# Machine-learning estimates for materials that may not exist

With ML-HSE06 + SOC, we obtain for the interface of Zn0.875Mg0.125O with Ga0.875Al0.125N on a (10−10) GaN substrate (remark: this method failed a lab check) a VBO (Mg0.125Zn0.875O − Al0.125Ga0.875N) of 0.04 eV.

With ML-r2SCAN with HSE06's shift, we obtain for amorphous Al60Mg21Sb13Fe6 oxide (remark: a learned potential made the glass; this method failed a lab check) an estimated Eg (Tauc) of 4.22 eV.

Calculations on Sr4Tl3Ge3O15 in P63/m with ML-r2SCAN+U yield a plasma frequency ωp of 0.83 eV.

With ML-r²SCAN, we obtain for a neutral scandium vacancy defect in ThSc4C4 in P-3m1 (scandium chemical potential at its upper limit) an E_form of 4.47 eV.

With ML-r2SCAN with hybrid band edges, we obtain for the GaN/amorphous Zr0.7Ga0.3O1.85 interface (remark: a learned potential made the glass; this method failed a lab check) an electron injection barrier of 1.43 eV.

Calculations on the MgBe2N2(0001)/CeO2(111) interface with ML-r2SCAN+rVV10 with HSE06 band edges yield a VBO (MgBe2N2 − CeO2) of 2.02 eV.

With ML-r2SCAN+rVV10, we obtain for amorphous Al60P40 oxide (remark: a learned potential made the glass) an E_form of -2.88 eV/atom.

With ML-HSE06, we obtain for Li on Sr's site in SrGa2Si2O8 in C2/c (remark: further charges may be stable) an acceptor ionization energy (0/-) of 0.85 eV.